Surrogate-model predictions

Sc2Te3(001) (Fddd) grown on CdSnAs2(110) (I-42d) / estimated r2SCAN+rVV10 / work of separation: 0.9 J m⁻²
TaB2(10-12) (P6/mmm) grown on Er(0001) (P63/mmc) / estimated r2SCAN+rVV10 / work of separation: 4 J m⁻²
Pd2Ge(11-21) (P-62m) grown on Ni(100) (Fm-3m) / estimated r2SCAN+rVV10 / work of separation: 3.7 J m⁻²
KCuO2(010) (Cmcm) grown on NdSF(001) (P4/nmm) / estimated r2SCAN+rVV10 / work of separation: 0.2 J m⁻²
Pm-3m NbIr3(100) on I4/mmm SrGa4(112) / estimated r2SCAN+rVV10 / work of separation: 4 J m⁻²
Ir(110) (Fm-3m) grown on Pt3Ge(101) (I4/mcm) / estimated r2SCAN+rVV10 / work of separation: 4.2 J m⁻²
Fm-3m Co2MnSi(111) on C2/m In2Ge2O7(110) / estimated r2SCAN+rVV10 (remark: this method failed a lab check: work of separation) / work of separation: 2.2 J m⁻²
InP(110) (F-43m) grown on CuI(11-20) (P63mc) / estimated r2SCAN+rVV10 / work of separation: 0.4 J m⁻²